ML estimates (not calculations):

formula  symmetry  case  method  remark  result
MoGd2O6  P321  -  ML-r2SCANh  -  ε_inf 4.56
LaOs2 on SiGe(110)  -  -  ML-r2SCAN meta-GGA  -  interface energy E_int -0.89 J m-2
Zn(0001) on Zr-ended Zr2SnC(0001) (211 MAX structure)  -  -  ML-r2SCAN+rVV10  this method failed a lab check  separation work 3.29 J m-2
Tl2RbGeS3  C2/m  -  ML-r2SCAN meta-GGA  -  ε_inf 5.72
Sc8Si5ON14  P-1  -  ML-HSE06 hybrid DFT  -  predicted band-gap energy 3.18 eV
amorphous Ta49Al25W20Zr6 oxide  -  -  ML-r2SCAN+rVV10  a learned potential made the glass  mass density ρ_m 6.14 g/cm3
a-Al0.61Hf0.36P0.03Ox  -  -  ML-r2SCAN with HSE06's shift  a learned potential made the glass; this method failed a lab check  predicted Tauc-plot optical bandgap 5.87 eV
amorphous aluminum silicon lanthanum oxynitride (Al0.52Si0.44La0.04O1.047N0.449)  -  -  ML-HSE06 hybrid DFT  a learned potential made the glass  predicted electronic band gap taking tail states into account 4.37 eV
CuBi2KS4  Cmc2_1  Ba at the K position (BaK)  ML-r2SCAN with HSE06 band edges  further charges may be stable  ε(+/0) − E_v 1.46 eV
Ba0.5Pb0.5TiO3/LaGa0.5In0.5O3 on BiAl0.25Sc0.75O3(001)  -  -  an ML model of a dielectric-dependent hybrid + SOC  this method failed a lab check  E_v(Ba0.5Pb0.5TiO3) - E_v(LaGa0.5In0.5O3) 1.00 eV
ordered Cs0.5Rb0.5AuO  I-4m2  -  ML-HSE06 hybrid DFT  -  predicted band-gap energy 2.88 eV
CeAsO4Cl  C2/m  -  ML-r2SCAN meta-GGA  -  electron band mass 36 mₑ
amorphous Al65Ti16Ca14Zn5 oxide  -  -  ML-r2SCAN with HSE06's shift  a learned potential made the glass; this method failed a lab check  predicted Tauc-plot optical bandgap 4.58 eV
Au3PdBi4K8  Cmcm  -  ML-r2SCAN+rVV10  -  effective mass of holes 1.68 mₑ
Ca3Fe4Ir2  P-3m1  (01-11) surface  ML-r2SCAN+rVV10  -  surface energy γ 1.24 J m-2
Pd2Ca3  P4/mbm  -  ML-r2SCAN meta-GGA  -  formation energy from the elements -0.58 eV per atom
HfOSe  P4/nmm  B interstitial (B_i)  an ML model of the study of a defect (r2SCAN+rVV10, against HSE06's band edges)  further charges may be stable  energy of formation of the defect with the Fermi energy at the gap centre, in the growth limit that favours it 4.10 eV
amorphous aluminum zirconium oxynitride (Al0.71Zr0.29O1.388N0.172)  -  -  ML-r2SCAN+rVV10  a learned potential made the glass  mass density ρ_m 3.97 g/cm3
a-Se0.93P0.07  -  -  ML-r2SCAN+rVV10  a learned potential made the glass  formation energy 0.09 eV per atom
SrIr3B4O12  R32  -  ML-r2SCAN+U  -  shear modulus 60 GPa
Ru6Zn6Pb12P23I  P1  -  ML-HSEsol  -  predicted band-gap energy 0.24 eV
Pd  -  dilute Y impurity  ML-r2SCAN meta-GGA  -  ΔH_sol (elemental solute reference) -3.40 eV
CdLi2GeO4  Pc  -  ML-r2SCAN meta-GGA  -  electron band mass 0.42 mₑ
monolayer BiOBr contacted by Au(110)  -  -  ML-r2SCAN+rVV10  -  unrelaxed interfacial cleavage energy 0.45 J m-2